Estimates for ideal, clean interfaces

* orthorhombic HfSi2(010)/β′-NbRu(110) interface: estimated r2SCAN+rVV10 work of separation per unit area 4.91 J/m^2